Compound	Space group	System	Method	Remark	Result
Li3Zn4Ga3AgF21	P1, triclinic	-	ML-DFT (r2SCAN)	-	hole mass 22.9 m_e
Tl3Ca2UTe6	C2, monoclinic	-	ML-hybrid DFT (HSE06)	-	electronic permittivity 9.5
La5Cu2Au5	C2/m, monoclinic	-	ML-DFT (r2SCAN)	-	energy of formation -0.70 eV per atom
Al2O3–W3Ru interface, with 4.5 interfacial O atoms per nm²	-	-	ML-DFT (r2SCAN)	a learned potential made the glass	unrelaxed work of separation 2.23 J/m²
amorphous La-Si-Al-O (cation ratio La:Si:Al = 52:30:18)	-	-	ML-DFT (r2SCAN)	a learned potential made the glass	estimated gap with tail states 4.40 eV
MgGa2F6	C2/c, monoclinic	-	ML-DFT (r2SCAN)	-	bulk modulus 34.9 GPa
InCo2O5	Pbam, orthorhombic	-	ML-hybrid DFT (HSE06)	-	electronic permittivity 6.78
Li2MgNi	F-43m	neutral Li vacancy, Li-rich	ML-DFT (r2SCAN)	-	defect formation energy 0.53 eV
Al0.5Pr0.5O1.29N0.14–Ge interface	-	-	ML-r2SCAN with hybrid band edges	a learned potential made the glass; this method failed a lab check; 4f levels left out	electron barrier 2.57 eV
In0.125Ga0.875As0.0625P0.9375–AlxGa1−xAs (x = 0.6875) heterointerface (substrate: AlP(110))	-	-	ML-HSE06 with spin–orbit coupling	this method failed a lab check	hole barrier from the first layer into the second -0.22 eV
SrSiOF4	Pbcm, orthorhombic	at T = 300 K	ML-DFT (r2SCAN)	-	isotopically pure lattice thermal conductivity 2.72 W/(m K)
Na2Se(111)/cubic C(100) interface	-	-	ML-r2SCAN+rVV10	this method failed a lab check	work of separation 0.45 J/m²
Ni3Se2(10-11)/Bi2SiO5(100) interface	-	-	ML-r2SCAN+rVV10	this method failed a lab check	work of separation 0.76 J/m²
SrZnO2	Pnma, orthorhombic	substitutional Br on the O site (BrO)	ML-r2SCAN with HSE06 band edges	further charges may be stable	transition level above valence band (0/-1) 3.87 eV
Hf(0001) on PtSi(111) (MnP structure)	-	-	ML-r2SCAN+rVV10	this method failed a lab check	work of separation 4.07 J/m²
SiS2(100)/MgTiO3(0001) interface	-	-	ML-r2SCAN+rVV10	this method failed a lab check	work of separation 0.32 J/m²
LiGaGe	F-43m, cubic	vacancy on the Li sublattice (VLi)	ML-r2SCAN with HSE06 band edges	further charges may be stable	transition level above valence band (0/-1) 0.00 eV
CuMg31O32	P4/mmm	-	ML-r2SCAN+U	-	mean electron mass 13.7 electron masses
BaAgSeF	P4/nmm	neodymium replacing silver	ML-DD-RSH-CAM	further charges may be stable; 4f levels left out	transition level above valence band (+1/0) 2.57 eV
film of Al(111) on LiTaO3(10−10)	-	-	ML-r2SCAN+rVV10 with HSE06 band edges	-	electron barrier 0.71 eV
Li2ZnSiS4	I-42m, tetragonal	substitutional Ge on the Si site (GeSi), defect formation energy minimized over growth conditions	ML-r2SCAN with HSE06 band edges	further charges may be stable	formation energy with Fermi level in mid gap 0.08 eV
(110)-oriented OPt2Bi3 surface	C2/m, monoclinic	-	an ML model of the study of adsorption in HSE06 (starting from r2SCAN's structures)	-	adsorption energy of CO by HSE06 -0.90 eV
SnB2Se2S3	P1, triclinic	-	ML-HSE06, on the structure from r2SCAN+rVV10	-	electronic permittivity in HSE06 7.00
Rb3VO3S	P21/m, monoclinic	O on the S site (O_S), defect formation energy minimized over growth conditions	ML-r2SCAN with HSE06 band edges	further charges may be stable	formation energy with Fermi level in mid gap 0.26 eV